Machine-learning estimates, not calculations

Mo$_3$Si(111)/HfRu(111) stack; ML-r2SCAN+rVV10; work of separation: 4.68 J/m²
MnIr(112)/InTe(111) stack; ML-r2SCAN+rVV10; work of separation: 2.16 J/m²
Zr$_5$Si$_3$(0001)/Co$_2$FeGa(111) stack; ML-r2SCAN+rVV10; work of separation: 4.16 J/m²
AlB2-type YSi$_2$(11$\bar{2}$0)/SrMg$_2$Sb$_2$(0001) stack; ML-r2SCAN+rVV10 (remark: this method failed a lab check: work of separation); work of separation: 0.92 J/m²
P21/m TaS3(10-1) on Pmc21 ScAlN2(110) [wurtzite (10-10)]; ML-r2SCAN+rVV10 (remark: this method failed a lab check: work of separation); work of separation: 0.85 J/m²
Ni$_3$B(011)/CrB(010) stack; ML-r2SCAN+rVV10; work of separation: 4.74 J/m²
P4/mmm CuAu(110) on Pm-3n Mo3Ge(111); ML-r2SCAN+rVV10; work of separation: 3.46 J/m²
P4/mmm FeNi(100) on P-1 Mg2V2O7(010); ML-r2SCAN+rVV10 (remark: this method failed a lab check: work of separation); work of separation: 1.88 J/m²
Fe$_4$N(110)/CdP$_2$(100) stack; ML-r2SCAN+rVV10 (remark: this method failed a lab check: work of separation); work of separation: 1.85 J/m²
Ir(111) on TiC(001) (rock salt structure); ML-r2SCAN+rVV10 (remark: this method has passed no lab check, and failed one on pairs that react); work of separation: 3.47 J/m²
CoSi(100)/TiO$_2$(110) (P4$_2$/mnm) stack; ML-r2SCAN+rVV10 (remark: this method failed a lab check: work of separation); work of separation: 1.21 J/m²
CoGa(110)/TiRu(111) stack; ML-r2SCAN+rVV10; work of separation: 3.8 J/m²
MoP(0001)/BeO(10$\bar{1}$0) stack; ML-r2SCAN+rVV10 (remark: this method failed a lab check: work of separation); work of separation: 1.53 J/m²
Cu(110)/CaWO$_4$(101) stack; ML-r2SCAN+rVV10 (remark: this method failed a lab check: work of separation); work of separation: 0.8 J/m²
Al(111) bonded to TaN-terminated Ta$_2$N(10$\bar{1}$1); ML-r2SCAN+rVV10 (remark: this method has passed no lab check, and failed one on pairs that react); work of separation: 2.37 J/m²
Tm(0001)/MoP(10$\bar{1}$0) stack; ML-r2SCAN+rVV10; work of separation: 4.03 J/m²
P-421m BaSe3(001) on P63mc AlN(11-20); ML-r2SCAN+rVV10; work of separation: 0.71 J/m²
LaSb(100)/Na$_3$Sb(0001) stack; ML-r2SCAN+rVV10 (remark: this method failed a lab check: work of separation); work of separation: 0.5 J/m²
RbCaF$_3$(100)/BP(100) stack; ML-r2SCAN+rVV10; work of separation: 1.04 J/m²
BaNb$_4$O$_6$(001)/FeB(110) stack; ML-r2SCAN+rVV10; work of separation: 1.6 J/m²
film of GaBO3(10-11) on BaNiO3(11-20); ML-r2SCAN+rVV10; work of separation: 1.12 J/m²
CuInSe$_2$(110)/PtP$_2$(110) stack; ML-r2SCAN+rVV10; work of separation: 1.52 J/m²
film of CoGa(111) on K2PtCl6(111); ML-r2SCAN+rVV10 (remark: this method failed a lab check: work of separation); work of separation: 1.4 J/m²
CoB(110)/Ni$_3$Sn$_4$(001) stack; ML-r2SCAN+rVV10; work of separation: 3.34 J/m²